These calculated values have been blurred a little, so none is exact

Compound	Space group	System	Theory	Remark	E_b (positive means attraction) for (C_O–Ta_Hf)⁵⁺ from C_O⁴⁺ + Ta_Hf¹⁺ [eV]
HfO2	Pca21	C on O's site next to Ta on Hf's site	approximate HSE06	the host may rearrange around C_O–Ta_Hf(+5); the host may rearrange around C_O(+4)	0.32